# ML estimates

palladium hafnium oxide (PdHf<sub>2</sub>O<sub>6</sub>) (space group P2<sub>1</sub>/c, no. 14) by ML-r²SCAN -> static ε<sub>r</sub> 19.5
strontium palladium oxide (Sr<sub>6</sub>Pd<sub>5</sub>O<sub>15</sub>) (space group C2, no. 5), S incorporated on the O sublattice by ML-HSE (remark: further charges may be stable) -> (1+/0) defect level above the top of the valence band 0.48 eV